ML-DFT-HSE06 predicts that the N self-interstitial in Ca<sub>3</sub>AlN<sub>3</sub> (space group P4/mmm) (remark: further charges may be stable) has a (0/−) defect level above the top of the valence band of 0.88 eV. ML-DFT-r2SCAN gives La in the Ta matrix (T = 900 K) a ΔG<sub>seg</sub> (bulk → GB) of -1.30 eV. ML-r2SCAN with HSE06 band edges gives the Lu<sub>5</sub>Si<sub>3</sub>/GaN(0001) interface (remark: this method failed a lab check) an n-SBH of 0.51 eV. ML-r2SCAN with hybrid band edges gives a-La<sub>0.7</sub>Si<sub>0.3</sub>O<sub>1.65</sub> on a 4H-SiC substrate (remark: a learned potential made the glass; this method failed a lab check) an electron barrier from 4H-SiC into La<sub>0.7</sub>Si<sub>0.3</sub>O<sub>1.65</sub> of 1.24 eV. ML-r2SCAN+rVV10 predicts that amorphous Ga40Hf42Te18 (remark: a learned potential made the glass) has a mass per unit volume of 9.97 g/cm3. ML-DFT-r2SCAN gives Au<sub>2</sub>HgSiTe<sub>2</sub>Se<sub>2</sub> (space group C2) a modulus of elasticity in shear of 11.0 GPa. ML-DFT-r2SCAN predicts that a neutral Se vacancy in Rb2Sc3InSe6 (space group C2/m) (Se-rich) has a ΔE<sub>f</sub> of 3.96 eV. ML-DFT-HSE06 predicts that the (011) surface of SrNi4O5 (space group Immm) (from the bulk band edges) has an E<sub>vac</sub> − E<sub>VBM</sub> of 4.41 eV. ML-r2SCAN with hybrid band edges gives a-Sm<sub>0.9</sub>Sc<sub>0.1</sub>O<sub>1.5</sub> on a GaN substrate (remark: a learned potential made the glass; this method failed a lab check; 4f levels left out) an electron barrier from GaN into Sm<sub>0.9</sub>Sc<sub>0.1</sub>O<sub>1.5</sub> of 1.25 eV. ML-DFT-r2SCAN predicts that BaMg3Zr3Cd3Cu7 (space group P4/n) has a ħω_p of 2.79 eV. ML-r2SCAN, from the Fermi surface predicts that Ba<sub>18</sub>ZnGa<sub>7</sub>N<sub>8</sub> (space group P3m1) has an average Drude plasma frequency of 1.22 eV. ML-DFT-r2SCAN predicts that the (310) face of Fe<sub>2</sub>CrO<sub>6</sub> (space group C2/c) (from the bulk band edges) has an E<sub>vac</sub> − E<sub>VBM</sub> of 7.70 eV. ML-r2SCAN+rVV10 gives a RuO<sub>2</sub>(100) (P4<sub>2</sub>/mnm)/Pa(101) (I4/mmm) stack (remark: this method failed a lab check) an interface separation energy of 6.53 J/m^2. ML-DFT-HSE06 gives cubic vacancy-ordered double perovskite rubidium hexaiodotellurate a clamped-ion dielectric permittivity ε(∞) of 5.15. ML-DFT-r2SCAN predicts that the (101) surface of TiBe12 (space group I4/mmm) has a WF of 4.64 eV. ML-r2SCAN+rVV10 predicts that C7H8AgN3O4 (space group P-1) has a ΔH<sub>f</sub> of -0.24 eV/atom. ML-DFT-r2SCAN predicts that Mg<sub>3</sub>CdGa<sub>4</sub>Ge<sub>2</sub>O<sub>14</sub> (space group P2<sub>1</sub>) has a hole effective mass of 8.3 m_e. ML-r2SCAN with HSE06 band edges gives substitutional Ge on the P site in SrP<sub>2</sub> (space group P2<sub>1</sub>/c) (remark: further charges may be stable) a (+/0) defect level above the top of the valence band of 0.21 eV. ML-r2SCAN+rVV10 gives glassy In<sub>28</sub>As<sub>27</sub>Sb<sub>36</sub>S<sub>9</sub> (at.%) (remark: a learned potential made the glass) a mass per unit volume of 5.91 g/cm3. ML-DFT-r2SCAN predicts that La<sub>9</sub>Ga<sub>6</sub>CuGe<sub>5</sub> (space group I4mm) has a ħω_p of 1.77 eV. ML-DFT-r2SCAN predicts that a single Al ↔ Ga site swap in Ga<sub>3</sub>Al (space group Pmmn) (charge: 0) has an antisite pair formation energy (nearby sites) of 0.03 eV. ML-DFT-r2SCAN predicts that the (131) face of Y<sub>2</sub>NbN<sub>3</sub> (space group C2/m) has a specific surface energy of 1.21 J/m^2. ML-DFT-r2SCAN gives a-SiO<sub>2</sub>/(Sn,Sr)O<sub>x</sub>/a-HfO<sub>2</sub> (Sn:Sr = 50:50 in the interlayer) (remark: a learned potential made the glass; this method failed a lab check; the HfO2 is largely crystalline) a Vth change of -0.634 V. ML-DFT-r2SCAN predicts that iridium dissolved at low concentration in platinum (Pt) has a solution energy relative to the elemental solute of 0.07 eV. ML-DFT-r2SCAN predicts that Al2MnNi2Pt2Ti (space group P-4m2) has a predicted energy gap of 0.00 eV. ML-r2SCAN+rVV10 with HSE06 band edges predicts that Li<sub>2</sub>Se(111) (Fm-3m) deposited on Sc<sub>2</sub>S<sub>3</sub>(001) (Fddd) has a hole barrier from Li<sub>2</sub>Se into Sc<sub>2</sub>S<sub>3</sub> of -0.03 eV. ML-DFT-r2SCAN predicts that ScCo<sub>4</sub>Pd<sub>2</sub> (space group Pca2<sub>1</sub>) has a ħω_p of 3.58 eV. ML-r2SCAN+U and HSE06 predicts that CrMoF<sub>6</sub> (space group R-3) has a clamped-ion dielectric permittivity ε(∞) of 2.66. ML-r2SCAN+U+rVV10 predicts that the (131) surface of MnWO5 (space group C2/m) has an E<sub>vac</sub> − E<sub>VBM</sub> of 7.61 eV. ML-DFT-HSE06 gives the (010) face of MgZnS<sub>2</sub> (space group Pmc2<sub>1</sub>) (from the bulk band edges) an E<sub>vac</sub> − E<sub>VBM</sub> of 7.17 eV. ML-DFT-r2SCAN gives the (31-5) face of Al<sub>8</sub>SiPt<sub>4</sub>Au (space group C2/m) a WF of 4.51 eV. ML-DFT-r2SCAN predicts that Mn<sub>2</sub>SnB (space group Pmmn) has an incompressibility of 92 GPa.